junction between SrHf0.75Ti0.25O3 and BaSn0.25Ti0.75O3 (substrate: SrHf0.75Ti0.25O3(001)) / an ML model of a dielectric-dependent hybrid+SOC (remark: this method failed a lab check) / CBO (second layer relative to the first layer) -1.03 eV
junction between BiScO3 and SrSnO3 (substrate: SrTiO3(001)) / an ML model of a dielectric-dependent hybrid+SOC (remark: this method failed a lab check) / CBO (second layer relative to the first layer) -0.47 eV
KTa0.25Sb0.75O3/CaSnO3 on SrTiO3(001) / an ML model of a dielectric-dependent hybrid+SOC (remark: this method failed a lab check) / CBO (second layer relative to the first layer) 1.62 eV
junction between K0.5Ag0.5SbO3 and CaSnO3 (substrate: La0.5Y0.5ScO3(001)) / an ML model of a dielectric-dependent hybrid+SOC (remark: this method failed a lab check) / CBO (second layer relative to the first layer) 2.49 eV
junction between CaZrO3 and SrSnO3 (substrate: NaTa0.25Nb0.75O3(001)) / an ML model of a dielectric-dependent hybrid+SOC (remark: this method failed a lab check) / CBO (second layer relative to the first layer) -1.86 eV
junction between β-Al0.25Ga1.75O3 and β-Lu2O3 (substrate: β-Al0.25In0.25Ga1.5O3(−201)) / an ML model of a dielectric-dependent hybrid+SOC (remark: this method failed a lab check) / CBO (second layer relative to the first layer) 1.75 eV
junction between La0.5Y0.5GaO3 and SrSnO3 (substrate: AgTa0.25Nb0.75O3(001)) / an ML model of a dielectric-dependent hybrid+SOC (remark: this method failed a lab check) / CBO (second layer relative to the first layer) -1.88 eV
NaTaO3/BaTiO3 on SrTiO3(001) / an ML model of a dielectric-dependent hybrid+SOC (remark: this method failed a lab check) / CBO (second layer relative to the first layer) -0.55 eV
junction between SrZr0.75Sn0.25O3 and PbSnO3 (substrate: K0.5Ag0.5NbO3(001)) / an ML model of a dielectric-dependent hybrid+SOC (remark: this method failed a lab check) / CBO (second layer relative to the first layer) -2.18 eV
AgTaO3/PbTiO3 on SrZr0.5Ti0.5O3(001) / an ML model of a dielectric-dependent hybrid+SOC (remark: this method failed a lab check) / CBO (second layer relative to the first layer) -0.35 eV
junction between PbSnO3 and Ca0.5Pb0.5HfO3 (substrate: SrTiO3(001)) / an ML model of a dielectric-dependent hybrid+SOC (remark: this method failed a lab check) / CBO (second layer relative to the first layer) 1.78 eV
junction between β-Al0.5In0.25Ga1.25O3 and β-Al0.75In0.25GaO3 (substrate: β-Al0.5Ga1.5O3(010)) / an ML model of a dielectric-dependent hybrid+SOC (remark: this method failed a lab check) / CBO (second layer relative to the first layer) 0.30 eV